Ga5O12Y3 [Ia-3d], substitutional Si impurity at the Ga site (Si_Ga) by ML-DD-RSH-CAM (remark: further charges may be stable) -> (+1/0) thermodynamic transition level above the valence band edge 6.74 eV
Sr2ScO3Br [P4/nmm], Se on Br's site by ML-HSE06 (remark: further charges may be stable) -> (+1/0) thermodynamic transition level above the valence band edge 0.81 eV
BaCaHgP2 [Cmc21], Hg on Ca's site by ML-HSE06 (remark: further charges may be stable) -> (+1/0) thermodynamic transition level above the valence band edge 0.01 eV
CdS3Zn2 [Cc], substitutional Si impurity at the Zn site (Si_Zn) by ML-r2SCAN with HSE06 band edges (remark: further charges may be stable) -> (+1/0) thermodynamic transition level above the valence band edge 2.38 eV
MgMoO4 [C2/m], interstitial Li atom (Li_i) by ML-DD-RSH-CAM (remark: further charges may be stable) -> (+1/0) thermodynamic transition level above the valence band edge 5.39 eV
LaP2S7Tl2 [C2/m], La on the Tl site (La_Tl) by ML-HSE06 (remark: further charges may be stable) -> (+1/0) thermodynamic transition level above the valence band edge 2.16 eV
Cd7Ge7IrNa15S30 [P2_1], substitutional Sb impurity at the Ge site (Sb_Ge) by ML-r2SCAN with HSE06 band edges (remark: further charges may be stable) -> (+1/0) thermodynamic transition level above the valence band edge 1.32 eV
B2O5Sr2 [P2_1/c], missing O atom (V_O) by ML-HSE06 (remark: further charges may be stable) -> (+1/0) thermodynamic transition level above the valence band edge 3.38 eV
AgCd2FeSe4 [I-42m], Cd on the Ag site (Cd_Ag) by ML-r2SCAN+rVV10 with HSE06 band edges (remark: further charges may be stable) -> (+1/0) thermodynamic transition level above the valence band edge 1.40 eV
Hf2N2O [P1], substitutional Se impurity at the N site (Se_N) by ML-r2SCAN with HSE06 band edges (remark: further charges may be stable) -> (+1/0) thermodynamic transition level above the valence band edge 3.09 eV
BeLi6O4 [C2/c], missing O atom (V_O) by ML-DD-RSH-CAM (remark: further charges may be stable) -> (+1/0) thermodynamic transition level above the valence band edge 5.53 eV
MgO3Ti [R3c], substitutional F impurity at the O site (F_O) by ML-r2SCAN with HSE06 band edges (remark: further charges may be stable) -> (+1/0) thermodynamic transition level above the valence band edge 4.16 eV